RuIr2Zn9 (0001) surface [P6_3/mmc] by ML-BEEF-vdW, on RPBE's structures => adsorption energy of H by BEEF-vdW -0.33 eV
Sr3Hf5Mg2N10 [I-42d] by ML-DFT (r2SCAN) => formation energy -1.59 eV per atom
TaIr3(110)/YF3(010) interface by ML-r2SCAN+rVV10 (remark: this method failed a lab check) => work of separation 1.00 J/m²
NaCd2InCl6 [C2/c] by ML-r2SCAN+rVV10 => formation energy -1.42 eV per atom
strontium tellurite (SrTeO3) [Pnma] by ML-DFT (r2SCAN) => static dielectric constant 10.4
In0.375Al0.1875Ga0.4375As0.5625Sb0.4375/GaSb interface (substrate: In0.25Ga0.75As(001)) by ML-HSE06 + SOC (remark: this method failed a lab check) => hole barrier from the first layer into the second -0.49 eV
BaAg2P4O12 [P4/nbm] by ML-DFT (r2SCAN) (remark: without LO-TO splitting) => highest zone-center phonon 1252 cm⁻¹
a-Si–Y–O–N (32.1 at.% Si, 4.8 at.% Y, 46.7 at.% O and 16.4 at.% N) by an ML model of a learned potential => density 2.86 g/cm³
Ag2HfBr4Cl2 [I4/mmm] by ML-r2SCAN+rVV10 => hole mass 1.27 m_e
BaNb7O9(001)/hexagonal BN(0001) interface by ML-r2SCAN+rVV10 (remark: this method failed a lab check) => work of separation 0.47 J/m²
P-6m2 NbN(10-12) on P-3m1 Ni2In3(0001) by ML-r2SCAN+rVV10 (remark: this method failed a lab check) => work of separation 3.03 J/m²
NiZnHf metallic glass (atomic ratio Ni:Zn:Hf = 61:31:8) by ML-DFT (r2SCAN) (remark: a learned potential made the glass) => density 9.58 g/cm³
BaSrY2Ag2Se6 [Cmcm] by ML-r2SCAN and r2SCAN+rVV10 => static dielectric constant 14.9
SrSnO3/BiLuO3 interface (substrate: SrSnO3(001)) by an ML model of a dielectric-dependent hybrid + SOC (remark: this method failed a lab check) => electron barrier from the first layer into the second 1.08 eV
CaGaP (210) surface [Pnma] by ML-DFT (r2SCAN) => work function 3.54 eV
Ga6Ni3Se8O4 [I41/a] by ML-DFT (r2SCAN) => hole mass 2.96 m_e
IrO2(110)/Si3Ge(112) [diamond structure (110)] interface by ML-r2SCAN+rVV10 (remark: this method failed a lab check) => work of separation 3.44 J/m²
monolayer ZrS3 on Al(110) by ML-r2SCAN+rVV10 with HSE06 band edges (remark: this method failed a lab check) => electron barrier 0.09 eV
amorphous Cu84Al8La8 oxynitride with 9% N by ML-hybrid DFT (HSE06) (remark: a learned potential made the glass) => estimated gap with tail states 3.49 eV
Rb3RhPb4 [Cmcm] by ML-DFT (r2SCAN) => hole mass 0.64 m_e
Ba3Zn2Ga [C2/c] by ML-DFT (r2SCAN) => formation energy -0.26 eV per atom
AuAl2/Ga2AsSb(001) by ML-DFT (r2SCAN) => interface energy 0.77 J/m²
RhBi3Te [P2_1/m] by ML-r2SCAN+rVV10 => plasma frequency 2.74 eV
PdS2 homobilayer by ML-r2SCAN+rVV10 (remark: this method failed a lab check) => work of separation 0.400 J/m²